Neural-network predictions for materials that may not exist:

When a RhCuGa₂(021) slab (Ibam) is calculated with ML-r²SCAN+rVV10, the surface energy γ is 1.6 J/m2.

We ran ML-r2SCAN meta-GGA on amorphous In75Si21Zn4 oxide (remark: a learned potential made the glass) and found that its static relative permittivity εr is 13.

We ran ML-r2SCAN meta-GGA on the (011) surface of Rb3Zn5CuTe3S4 (P-1) and found that its ionisation energy is 4.3 eV.

We ran ML-DD-RSH-CAM on interstitial H in Zr3Ag10Pt2O15 (P-1) (remark: further charges may be stable) and found that its (0/+) CTL above the VBM is 2.2 eV.

We ran ML-r2SCAN meta-GGA on Be₂TeO₅ (C2/c) and found that its electronic part of the relative permittivity at the r²SCAN level is 3.4.

We ran ML-r²SCAN+rVV10 with HSE06 band edges on N on O's site in Tl2TeO3 (P21/c) (in the growth that favours it most) (remark: further charges may be stable) and found that its E_form (EF at midgap) is 3.2 eV.

We ran ML-r²SCAN+rVV10 on a K₄Si(N₂S₆)₂(111̄) slab (C2/c) and found that its surface energy γ is 0.2 J/m2.

When Mn₂TlFeCl₆F₆ (P2₁/c) is calculated with ML-r²SCAN+U, the rigidity modulus is 11 GPa.